Values estimated by a neural network for known or invented materials:

ML-DFT (r2SCAN) run on Pt3Ni(100) surface (space group Pmmn) finished: WF = 5.44 eV
ML-hybrid DFT (HSE06) run on HfBa2Se4 (space group P21/m) finished: electronic contribution to the dielectric constant = 4.94
ML-hybrid DFT (HSE06) run on Ce3B2O6Cl3(10-10) surface (space group P63/m), from the bulk band edges finished: ionization potential (IP) = 6.31 eV
ML-r²SCAN+rVV10 run on glassy Si0.65Ba0.24Al0.11O0.698N0.671 (remark: a learned potential made the glass) finished: energy of formation from the elements = -2.15 eV per atom
ML-DFT (r2SCAN) run on FeCo2PdPt2 (space group Cmmm) finished: formation enthalpy = -0.16 eV per atom
ML-r²SCAN with HSE06 band edges run on BeCd3S4 (space group P-43m), Ni atom occupying a Cd lattice site (remark: further charges may be stable) finished: (0/−) charge transition level above the VBM = 2.31 eV
ML-r²SCAN with HSE06 band edges run on CaGe contact to GaN (000-1) (remark: this method failed a lab check) finished: electron Schottky barrier = 1.24 eV
ML-DFT (r2SCAN) run on AlLaH6(10-17) surface (space group R-3m) finished: ionization potential (IP) = 5.67 eV
ML-DFT (r2SCAN) run on Zr2Ni on CdS(0001) finished: interface energy E_int = -1.36 J/m2
ML-r²SCAN+rVV10 run on glassy Ge12As23Te40Se25 (remark: a learned potential made the glass) finished: Young's modulus E = 17.6 GPa
ML-r²SCAN+rVV10 run on ThSrLi2Se4 (space group P2/m) (remark: without LO-TO splitting) finished: highest optical phonon frequency at Γ = 264 cm^-1
ML-DFT (r2SCAN) run on PtSi2 (space group P6/mmm), neutral Pt vacancy defect, at the Pt-rich extreme finished: formation energy E_f = 2.19 eV